compound & method & remark & low-frequency dielectric constant \\
\hline
non-crystalline Al$_{0.51}$La$_{0.26}$Bi$_{0.23}$O$_{x}$ & ML-DFT-r2SCAN & a learned potential made the glass & 16.5 \\
non-crystalline Sn$_{0.45}$As$_{0.29}$Sb$_{0.26}$ & ML-DFT-r2SCAN & a learned potential made the glass & 32.7 \\
non-crystalline S$_{0.66}$La$_{0.26}$Sb$_{0.08}$ & ML-DFT-r2SCAN & a learned potential made the glass & 21.3 \\
non-crystalline Si$_{0.54}$B$_{0.38}$P$_{0.08}$O$_{1.85}$ & ML-DFT-r2SCAN & a learned potential made the glass & 3.72 \\
amorphous Sn23Ge10Se67 & ML-DFT-r2SCAN & a learned potential made the glass & 13.8 \\
non-crystalline Zr$_{0.33}$Si$_{0.3}$Hf$_{0.27}$Ge$_{0.1}$O$_{x}$ & ML-DFT-r2SCAN & a learned potential made the glass & 12.6 \\
non-crystalline Ti$_{0.53}$Si$_{0.25}$Al$_{0.22}$O$_{1.89}$ & ML-DFT-r2SCAN & a learned potential made the glass & 13.2 \\
a-Si$_{0.57}$Y$_{0.24}$Ti$_{0.19}$O$_{x}$N$_{y}$ (N/(N+O) = 0.22) & ML-DFT-r2SCAN & a learned potential made the glass & 11.6 \\
non-crystalline In$_{0.64}$Sn$_{0.22}$Ba$_{0.14}$O$_{1.54}$ & ML-DFT-r2SCAN & a learned potential made the glass & 15.2 \\
non-crystalline Si$_{0.75}$Al$_{0.14}$B$_{0.11}$O$_{1.88}$ & ML-DFT-r2SCAN & a learned potential made the glass & 4.02 \\
non-crystalline Ti$_{0.78}$Bi$_{0.22}$O$_{x}$ & ML-DFT-r2SCAN & a learned potential made the glass & 32.8 \\
non-crystalline La$_{0.28}$P$_{0.27}$Ta$_{0.24}$Hf$_{0.21}$O$_{2.12}$ & ML-DFT-r2SCAN & a learned potential made the glass & 14.5 \\
amorphous Al52Si33Li15 oxide & ML-DFT-r2SCAN & a learned potential made the glass & 6.57 \\
non-crystalline Si$_{0.67}$Ba$_{0.28}$Nb$_{0.05}$O$_{1.74}$ & ML-DFT-r2SCAN & a learned potential made the glass & 7.9 \\
non-crystalline Si$_{0.65}$Zr$_{0.21}$Al$_{0.14}$O$_{1.93}$ & ML-DFT-r2SCAN & a learned potential made the glass & 6.28 \\
amorphous Si41Hf39W20 oxide & ML-DFT-r2SCAN & a learned potential made the glass & 8.5 \\
amorphous Ag78Zn22 oxide & ML-DFT-r2SCAN & a learned potential made the glass & 16.9 \\
non-crystalline Sn$_{0.37}$Si$_{0.28}$Ge$_{0.22}$In$_{0.13}$O$_{1.94}$ & ML-DFT-r2SCAN & a learned potential made the glass & 9.6 \\
non-crystalline aluminum silicon boron oxynitride (Al$_{0.62}$Si$_{0.28}$B$_{0.1}$O$_{1.406}$N$_{0.156}$) & ML-DFT-r2SCAN & a learned potential made the glass & 6.96 \\
non-crystalline Al$_{0.58}$La$_{0.3}$Nb$_{0.12}$O$_{1.62}$ & ML-DFT-r2SCAN & a learned potential made the glass & 15.3 \\
amorphous In64Fe23Zn13 oxide & ML-DFT-r2SCAN & a learned potential made the glass & 15.9 \\
amorphous Hf87Al13 oxynitride with 17% N & ML-DFT-r2SCAN & a learned potential made the glass & 19.9 \\
non-crystalline S$_{0.58}$Te$_{0.26}$Ti$_{0.16}$ & ML-DFT-r2SCAN & a learned potential made the glass & 20.3 \\
non-crystalline Zr$_{0.48}$W$_{0.34}$P$_{0.18}$O$_{2.43}$ & ML-DFT-r2SCAN & a learned potential made the glass & 12.2 \\
non-crystalline silicon boron oxynitride (Si$_{0.76}$B$_{0.24}$O$_{1.487}$N$_{0.262}$) & ML-DFT-r2SCAN & a learned potential made the glass & 4.13 \\
non-crystalline Te$_{0.47}$Si$_{0.25}$Ta$_{0.22}$Sb$_{0.06}$ & ML-DFT-r2SCAN & a learned potential made the glass & 17.9 \\
non-crystalline Ge$_{0.33}$Zr$_{0.33}$Lu$_{0.23}$Si$_{0.11}$O$_{1.89}$ & ML-DFT-r2SCAN & a learned potential made the glass & 12.8 \\
amorphous Cu83Sn17 oxide & ML-DFT-r2SCAN & a learned potential made the glass & 14.1 \\
non-crystalline silicon tantalum oxynitride (Si$_{0.67}$Ta$_{0.33}$O$_{1.602}$N$_{0.376}$) & ML-DFT-r2SCAN & a learned potential made the glass & 8.0 \\
amorphous Al40La28B18Si14 oxynitride with 50% N & ML-DFT-r2SCAN & a learned potential made the glass & 14.1 \\
non-crystalline Ga$_{0.39}$Al$_{0.33}$Zn$_{0.2}$Mg$_{0.08}$O$_{1.36}$ & ML-DFT-r2SCAN & a learned potential made the glass & 10.3 \\
amorphous Si92Mg8 oxynitride with 40% N & ML-DFT-r2SCAN & a learned potential made the glass & 6.20 \\